Estimates, from a fitted model

For each compound: ML-estimated volume modulus [GPa]; ML-estimated formation energy [eV/atom]
Ba7Tb2V4Br2O19: 63 -3.11
Sr4Mn2CdO9: 130 -2.56
Mn2CoO8: 31.8 -1.20
ZnFe: 119 -0.04
Gd2S2Te: 56 -2.14
Na$_{3}$ZrF$_{7}$: 39.8 -3.52
Mg$_{0.78}$Fe$_{0.22}$O: 160 -2.74
Eu$_{2}$Re$_{3}$P$_{6}$: 118 -0.77
Fe$_{1.7}$Mg$_{0.3}$SiO$_{4}$: 148 -2.35
SrPt (Fm-3m): 66 -0.76
SrSiF$_{6}$: 52 -3.81
monoclinic Hf$_{0.2}$Zr$_{0.8}$O$_{2}$ (No. 14): 177 -3.84
TlSi$_{2}$: 62 0.16
monoclinic K$_{4}$Rb$_{2}$SeO$_{6}$ (No. 14): 30.1 -1.65
Sn$_{5}$Se$_{4}$: 35.0 -0.38
Sb$_{7}$Ru$_{3}$: 113 -0.20
W0.94Cr0.06S3 (P21/c): 23.0 -0.50
SiZn3Ru2: 158 -0.34
TaMoNi: 249 -0.20
Sm$_{2}$Pb$_{2}$O$_{7}$: 163 -2.32
NiCr$_{1.2}$Fe$_{0.8}$O$_{4}$: 181 -1.91
La$_{0.8}$Y$_{0.2}$H$_{3}$: 68 -0.61
SmSbO$_{3}$: 77 -2.69
LaGdO3: 135 -3.78
Er2Zr4H6C7N10: 80 -0.78
Pr$_{2}$NbFeO$_{7}$: 165 -3.10
EuNi$_{0.15}$Pd$_{2.85}$B$_{0.48}$: 130 -0.67
La0.05Eu0.95PdGe3: 78 -0.64
CdFe$_{4}$Si$_{2}$SeO$_{13}$: 126 -1.93
Ba$_{0.8}$Ca$_{0.2}$Cl$_{2}$: 32.3 -2.91
VSb: 84 -0.22
K$_{2}$PtRh$_{3}$F$_{15}$: 34.6 -1.98